Machine-learning estimates, not calculations

{"compound": "Si-I", "system": "substitutional O on the Si sublattice paired with Sc replacing a Si atom", "method": "ML-HSE06", "remark": "shallow levels aren't counted", "+1/0 charge-state transition energy above the VBM [eV]": 0.59}